Read every value below as a machine-learned estimate of what the stated method would give, not as a calculation or measurement. Some random noise has been added.

With the surrogate HSE06 functional, the binding energy (energy released when two neutral defects form a neutral pair) for a single As atom replacing Si with one N atom in an interstitial position as its nearest neighbour in β-Si3N4 works out to 3.3 eV.
The surrogate HSE06 prediction for the neutral-state binding energy of a complex of an adsorbed Ti atom and Y occupying one Te site at nearest-neighbour separation in monolayer MoTe2 is about 1.18 eV.
According to surrogate HSE06, the pair binding strength (energy by which the neutral pair lies below its separate neutral constituents) for one F atom in an interstitial position adjacent to a single As atom replacing O in SrTiO3 equals 1.7 eV.
According to surrogate HSE06, the pairwise binding energy for the first-neighbour pair formed by Mo substituting for Al and an extra Co atom between lattice sites in Al2O3 (R-3c) (remark: all defects neutral) equals 2.5 eV.
Going by surrogate HSE06, the binding energy (drop in energy from two distant neutral defects to one neutral pair) for the nearest-neighbour pair of the Na_i defect and an interstitial Ag atom in quartz-type GeO2 should be 1.0 eV.
Result for substitutional Si on the O site with a single H atom replacing O as its nearest neighbour in Sc2O3, surrogate HSE06 level, defect binding energy (pair and separate parts all uncharged, positive means bound): 0.0 eV.
Method: surrogate HSE06; property: association energy (energy released on pairing, with all species neutral); structure: a vacant O site as a nearest neighbour of one Na atom in place of a host Ga atom in β-Ga2O3; value: 5.1 eV.
Checked the surrogate HSE06 pairwise binding energy for BN (P63/mmc) containing S at a site normally held by N and one Co atom in an interstitial position as nearest neighbours (remark: all defects neutral) and got about 1.9 eV.
The value we adopt for the surrogate HSE06 pair stabilization energy (energy saved by combining two neutral defects into a neutral complex) of ZnO (P63mc) containing the Sb_Zn substitutional defect and an extra Ti atom between lattice sites as nearest neighbours is 1.5 eV.
With surrogate HSE06, the pairing energy (isolated neutral defects minus neutral pair, positive if bound) for the F_i defect directly beside a single Ag interstitial in SiO2 (P3221) is 5.3 eV.
The short answer is that the surrogate HSE06 binding energy (neutral pair relative to its separate neutral parts, positive if bound) for substitutional O on the Se site paired with a single C atom replacing Se at nearest-neighbour distance in monolayer WSe2 is about 0.0 eV.
For reference, the surrogate HSE06 pairwise binding energy for the 1NN complex of Zr at an interstitial site with a single Zn atom replacing Be in wurtzite BeO (remark: all defects neutral) is about 1.4 eV.
System: a defect pair in θ-Al2O3 with Ba on the Al sublattice next to interstitial O; functional: surrogate HSE06; binding energy (cost of moving the two defects far apart, all species neutral): about 0.8 eV.
